AuEr [P2, #3] by ML-r²SCAN → shear modulus 24.1 GPa
Zn<sub>0.625</sub>Mg<sub>0.375</sub>S<sub>0.375</sub>Se<sub>0.625</sub>–InAlP (In fraction 0.1875) heterointerface, pseudomorphic on Ge(110) by ML-HSE06 + SOC (remark: this method failed a lab check) → valence-band edge of the first layer above that of the second layer -0.74 eV
MnNiCuS<sub>4</sub> [F-43m, #216] by ML-r²SCAN → intraband plasma frequency 2.37 eV
KTiON [Pca21] by ML-r²SCAN (remark: without LO-TO splitting) → highest Γ-point phonon frequency 922 1/cm
(0001) MoFeP<sub>2</sub> surface [P6<sub>3</sub>/mmc, #194] by ML-r²SCAN → vacuum work function 4.19 eV
amorphous As17Ge24Si19Te31Se9 by ML-HSE06 (remark: a learned potential made the glass) → predicted E<sub>g</sub> (without band tails) 1.54 eV
amorphous SiO2/HfO2 with an oxide layer of 75% Tb and 25% Y by ML-r²SCAN (remark: a learned potential made the glass; this method failed a lab check; the HfO2 is largely crystalline) → ΔV<sub>T</sub> -0.409 V
I4/m Ti<sub>5</sub>Se<sub>4</sub> (110) deposited on P3<sub>1</sub>21 GaPO<sub>4</sub> (0001) by ML-r²SCAN+rVV10 with HSE06 band edges (remark: this method failed a lab check) → Φ<sub>Bn</sub> 1.98 eV
In0.5Al0.1875Ga0.3125As/In0.6875Al0.3125As0.5Sb0.5 on GaAs(001) by ML-HSE06 + SOC (remark: this method failed a lab check) → conduction-band edge of the second layer above that of the first layer 0.11 eV
In0.5Ga0.5As0.5625P0.4375/In0.5625Al0.0625Ga0.375As on InP(001) by ML-HSE06 + SOC (remark: this method failed a lab check) → valence-band edge of the first layer above that of the second layer -0.08 eV
PuMn<sub>3</sub>Li<sub>2</sub>O<sub>6</sub> [C2/c, #15] by ML-r²SCAN → electron effective mass 10.6 m0
AgGa3 [Pm-3m] by ML-r²SCAN → predicted band gap 0.00 eV
MgCoGeO4 [Imma] by ML-r²SCAN+U (remark: without LO-TO splitting) → highest Γ-point phonon frequency 731 1/cm
H<sub>6</sub>C<sub>6</sub>NO<sub>2</sub> [I-42m, #121] by ML-r²SCAN → total (electronic + ionic) dielectric constant 3.82
AlAsSb (Sb fraction 0.125)–AlGaAs (Al fraction 0.6875) heterointerface, pseudomorphic on GaP(001) by ML-HSE06 + SOC (remark: this method failed a lab check) → conduction-band edge of the second layer above that of the first layer 0.25 eV
Ga<sub>3</sub>IrSr<sub>3</sub>Ge<sub>2</sub> [P-62m, #189] by ML-r²SCAN → intraband plasma frequency 3.45 eV
CoV electrode on a-SiO<sub>2</sub> by ML-r²SCAN (remark: a learned potential made the glass) → unrelaxed W<sub>sep</sub> 1.54 J/m²
P6/mmm TaB2(10-12) on I-42d AgInTe2(110), fit 2 by ML-r²SCAN+rVV10 (remark: this method failed a lab check) → separation work 1.95 J/m²
CrB2 [P63/mmc], (20-21) surface by ML-r²SCAN → surface formation energy 2.97 J/m²
Li5NBr2 [Immm] by ML-r²SCAN → electron effective mass 0.39 m0
PbTiO3/PbSnO3 on KTaO3(001) by an ML model of a dielectric-dependent hybrid + SOC (remark: this method failed a lab check) → valence-band edge of the first layer above that of the second layer 0.59 eV
a-ZrCoTiLa (atomic ratio Zr:Co:Ti:La = 45:26:17:12) by ML-r²SCAN (remark: a learned potential made the glass; the modulus is about 15% above a fully relaxed glass's) → tensile modulus 61 GPa
Ba<sub>7</sub>GaB<sub>6</sub>O<sub>18</sub> [R-3, #148] by ML-HSE06 → predicted band gap 0.00 eV
PtRu on amorphous ZrO2 with 2 O/nm² between them by ML-r²SCAN (remark: a learned potential made the glass; this method failed a lab check) → metal gate effective work function 5.04 eV
P6<sub>3</sub>mc BeO (10-10)/P4<sub>2</sub>/nmc HfO<sub>2</sub> (101) stack by ML-r²SCAN+rVV10 with HSE06 band edges → valence-band edge of the film above that of the substrate -0.02 eV
TiRuS4 [P2/c] by ML-r²SCAN+U → E<sub>form</sub> -0.91 eV/atom
(010) HoTlTe<sub>2</sub>O<sub>8</sub> surface [C2/c, #15] by ML-r²SCAN → surface formation energy 0.63 J/m²
Cs2GaAlSe4 [C2] by ML-HSE06 → predicted band gap 3.59 eV
Pnma PdGe(011) on Pnnm OsSb2(101) by ML-r²SCAN+rVV10 (remark: this method failed a lab check) → separation work 1.93 J/m²
(10-11) V<sub>2</sub>Mg<sub>3</sub>O<sub>8</sub> surface [P-3m1, #164], from the bulk band edges by ML-r²SCAN → valence band maximum below the vacuum level 8.12 eV
R-3c Ti<sub>2</sub>O<sub>3</sub> (0001)/P2<sub>1</sub>/c Pd<sub>7</sub>Se<sub>2</sub> (001) junction by ML-r²SCAN+rVV10 (remark: this method failed a lab check) → separation work 2.60 J/m²
VNiO<sub>4</sub> [C2/m, #12] by ML-r²SCAN → predicted band gap 0.00 eV